Calculated results with some random noise added

According to approximate r2SCAN, Co in interstitial configuration carrying total charge +2 in bixbyite In2O3 (unpaired electrons: 3) has a kinetic barrier to long-range diffusion (in all three dimensions) of 0.56 eV. At the approximate r2SCAN level, Ag atom at an interstitial site with charge +1 in silicon shows a rate-limiting migration barrier (in all three dimensions) of 0.06 eV. According to approximate r2SCAN, Hf_i^0 in diamond has a diffusion barrier (in all three dimensions) of 2.78 eV. At the approximate r2SCAN meta-GGA level, interstitial vanadium diffusion in ordered zinc-blende Si0.5Ge0.5 (doubly positive, unpaired electrons: 3) shows a migration barrier for 3D diffusion of 1.28 eV. At the approximate r2SCAN level, interstitial C atoms [-2] in garnet Y3Al5O12 shows a long-range migration barrier (in all three dimensions) of 1.39 eV. At the approximate HSE06 level, Sn substituting Al and migrating via a Al vacancy in the -2 charge state in AlN (wurtzite) shows a migration enthalpy (within the (0 0 1) plane) of 2.89 eV. According to approximate r2SCAN, B_int^+3 in InGaZnO4 (space group P2/m) (ordered crystalline) has a long-range migration barrier (along [0 1 0]) of 1.39 eV. At the approximate HSE06 level, Si on the Hf site paired with a Hf vacancy in the -4 charge state in HfO2 (monoclinic) shows a hopping barrier for long-range diffusion (along [1 -1 -1]) of 5.31 eV. At the approximate r2SCAN level, aluminum migration by the vacancy mechanism in Rh (space group Fm-3m) (fcc, on Rh's site, paired with a vacancy of Rh) shows a migration barrier (in all three dimensions) of 1.09 eV. At the approximate r2SCAN level, He on interstitial sites carrying total charge 0 in zinc-blende GaSb shows a migration energy (in all three dimensions) of 0.86 eV. According to approximate r2SCAN, Co hopping via vacancies in Ag (space group Fm-3m) (fcc, on Ag's site, paired with a vacancy of Ag) has a diffusion barrier (in all three dimensions) of 0.26 eV. At the approximate r2SCAN level, interstitial Pd atoms with charge 0 in BN (space group F-43m) (zinc-blende) shows a rate-limiting migration barrier (in all three dimensions) of 2.08 eV. According to approximate r2SCAN, S atom at an interstitial site with charge 0 in SrTiO3 (tetragonal) has a hopping barrier for long-range diffusion (in all three dimensions) of 1.33 eV. At the approximate r2SCAN level, interstitial Ni diffusion in Al2O3 (space group R-3c) (corundum, charge 0) shows a rate-limiting migration barrier (in all three dimensions) of 1.31 eV. At the approximate r2SCAN level, W migration by the interstitial mechanism in Cu2O (space group Pn-3m) (cuprite, charge +2) (remark: At the lowest form or the saddle a carrier is only weakly bound, and spreads over much of the supercell; The lowest form's or the saddle's largest moves, in the smaller cell and then in HSE06, add up to over 0.8 Å, so HSE06's value is less sure) shows a long-range migration barrier (in all three dimensions) of 1 eV. At the approximate r2SCAN level, Cl on interstitial sites with charge -1 in ZrO2 (space group P21/c) (monoclinic) (remark: The r2SCAN search in 240 sites also met a path whose top is at only about 1.1 eV) shows a diffusion barrier (within the (1 0 0) plane) of 1.83 eV. According to approximate r2SCAN, B(i) in rock-salt TaC has a long-range migration barrier (in all three dimensions) of 0.96 eV. According to approximate r2SCAN, the -1 state of Br interstitial in SiO2 (space group P3221) (α-quartz) (remark: The lowest form's or the saddle's largest moves, in the smaller cell and then in HSE06, add up to over 0.8 Å, so HSE06's value is less sure) has a migration barrier (along [0 0 1]) of 0.5 eV. According to approximate r2SCAN, mobile interstitial Be [+2] in La2O3 (hexagonal) (remark: The lowest form's or the saddle's largest moves, in the smaller cell and then in HSE06, add up to over 0.8 Å, so HSE06's value is less sure) has a hopping barrier for long-range diffusion (within the (0 0 1) plane) of 0.45 eV. According to approximate HSE06, the interstitial Cu atom in the +2 charge state in rhombohedral LaAlO3 (unpaired electrons: 1) has a migration barrier (in all three dimensions) of 2.55 eV. According to approximate HSE06, F migration by the interstitial mechanism in TiO2 (space group P42/mnm) (rutile, charge +1) (remark: At the highest saddle the closed shell isn't the lowest electronic state) has a migration barrier (along [1 -1 0]) of 2.64 eV. According to approximate HSE06, Cr migration by the interstitial mechanism in MoS2 (space group P63/mmc) (bulk 2H, charge +1, unpaired electrons: 5) has a diffusion barrier (within the (0 0 1) plane) of 0.42 eV. At the approximate HSE06 level, Cr interstitial carrying total charge +1 in In0.5Ga0.5As, with In and Ga in alternate (001) planes (the real alloy is mostly random) (unpaired electrons: 5) shows a diffusion barrier (within the (0 0 1) plane) of 0.59 eV. According to approximate r2SCAN, Nb_Al with a neighbouring V_Al in fcc Al has a migration barrier (in all three dimensions) of 2.38 eV.